* orthorhombic Cr2Mo3Si3 (301) (Ibam): ML-r2SCAN meta-GGA work function 4.4 eV
* amorphous Zn-Ge-Ba-O (cation ratio Zn:Ge:Ba = 53:43:4): ML-r2SCAN+rVV10 (remark: a learned potential made the glass) Young's modulus 75 GPa
* tetragonal Pd3Si2Bi (P4/mmm): ML-r2SCAN meta-GGA predicted band gap 0.0 eV
* orthorhombic C7H7BF3KO (Pca2_1): ML-r2SCAN+rVV10 shear modulus 5 GPa
* Gd2NpSe5 (Pnma): ML-r2SCAN meta-GGA mean electron mass 2.2 m_e
* ML SnO/TaSe2: ML-r2SCAN+rVV10 with HSE06 band edges (remark: this method failed a lab check) electron barrier 3.1 eV
* orthorhombic Al2Re2O9 (Cmc2_1), Al/O site exchange, charge: 0: ML-r2SCAN meta-GGA energy to exchange two nearby atoms 9.6 eV
* orthorhombic DyMnSi (210) (Pnma): ML-r2SCAN meta-GGA work function 3.7 eV
* bilayer Nb2CSe2: ML-r2SCAN+rVV10 (remark: this method failed a lab check) work of separation 0.39 J/m²
* P63/mmc MoTe2(0001) on C2/c Bi2Ti4O11(201): ML-r2SCAN+rVV10 (remark: this method failed a lab check) work of separation 0.3 J/m²
* rhombohedral SrAl2B2O7 (R-3c), temperature: 300: ML-r2SCAN meta-GGA mean lattice thermal conductivity with one isotope of each element at 300 K by the Boltzmann equation in r2SCAN 2.8 W/(m K)
* Ni2Zr3O8 (C2/m), (110) surface, from the bulk band edges: ML-r2SCAN meta-GGA ionization energy 6.4 eV
* amorphous Si89Ta11 oxynitride with 8% N: ML-HSE06 hybrid DFT (remark: a learned potential made the glass) predicted gap with tail states 4.2 eV
* amorphous tungsten-carbon-hydrogen (29 at.% W, 22 at.% C and 49 at.% H, 2.104 g/cm3): ML-r2SCAN+rVV10 (remark: a learned potential made the glass) Young's modulus 176 GPa
* amorphous iron-cobalt-boron (42 at.% Fe, 38 at.% Co and 20 at.% B): ML-r2SCAN meta-GGA (remark: a learned potential made the glass; the modulus is about 15% above a fully relaxed glass's) Young's modulus 179 GPa
* tetragonal ordered Zr0.5Ti0.5In (I4/mmm): ML-r2SCAN meta-GGA predicted band gap 0.0 eV